ML estimates for materials that may not exist (not first-principles results).

crystalline Hf3YN4/a-SiO2 | ML-DFT-r2SCAN (remark: a learned potential made the glass; this method failed a lab check) | effective gate work function φm,eff: 4.21 eV
NiHf/a-ZrO2 | ML-DFT-r2SCAN (remark: a learned potential made the glass; this method failed a lab check) | effective gate work function φm,eff: 3.74 eV
crystalline TaZrC2/a-ZrO2 | ML-DFT-r2SCAN (remark: a learned potential made the glass; this method failed a lab check) | effective gate work function φm,eff: 3.87 eV
largely disordered AgAl/a-SiO2 | ML-DFT-r2SCAN (remark: a learned potential made the glass; this method failed a lab check) | effective gate work function φm,eff: 3.92 eV
HfTl/a-ZrO2 | ML-DFT-r2SCAN (remark: a learned potential made the glass; this method failed a lab check) | effective gate work function φm,eff: 3.71 eV
crystalline IrPd/a-Al2O3, interfacial oxygen 4.5 nm⁻² | ML-DFT-r2SCAN (remark: a learned potential made the glass; this method failed a lab check) | effective gate work function φm,eff: 6.12 eV
crystalline Zr3ZnN4/a-HfO2 | ML-DFT-r2SCAN (remark: a learned potential made the glass; this method failed a lab check) | effective gate work function φm,eff: 3.58 eV
crystalline AlCr/a-Al2O3 | ML-DFT-r2SCAN (remark: a learned potential made the glass; this method failed a lab check) | effective gate work function φm,eff: 3.71 eV
Pb3Ni/a-ZrO2 | ML-DFT-r2SCAN (remark: a learned potential made the glass; this method failed a lab check) | effective gate work function φm,eff: 4.17 eV
Rh3Nb/a-ZrO2 | ML-DFT-r2SCAN (remark: a learned potential made the glass; this method failed a lab check) | effective gate work function φm,eff: 4.46 eV
largely disordered Tl3Zr on amorphous Al2O3 | ML-DFT-r2SCAN (remark: a learned potential made the glass; this method failed a lab check) | effective gate work function φm,eff: 3.72 eV
Al3Mg/a-HfO2, interfacial oxygen 2 nm⁻² | ML-DFT-r2SCAN (remark: a learned potential made the glass; this method failed a lab check) | effective gate work function φm,eff: 3.44 eV
FeRu/a-Al2O3, interfacial oxygen 7 nm⁻² | ML-DFT-r2SCAN (remark: a learned potential made the glass; this method failed a lab check) | effective gate work function φm,eff: 5.68 eV
Ni3In on amorphous SiO2 | ML-DFT-r2SCAN (remark: a learned potential made the glass; this method failed a lab check) | effective gate work function φm,eff: 4.18 eV
Al3Ru on amorphous ZrO2 | ML-DFT-r2SCAN (remark: a learned potential made the glass; this method failed a lab check) | effective gate work function φm,eff: 3.63 eV
CoTa on amorphous SiO2 | ML-DFT-r2SCAN (remark: a learned potential made the glass; this method failed a lab check) | effective gate work function φm,eff: 4.02 eV